# Predictions of a model fitted to DFT for possibly hypothetical materials

ML-DFT-r2SCAN predicts that Mo2 V7 (space group No. 12) has a formation energy of -0.1 eV/atom.

ML-DFT-r2SCAN gives Al2 Hf1 O8 Sr3 (space group No. 164) a formation energy of -3.3 eV/atom.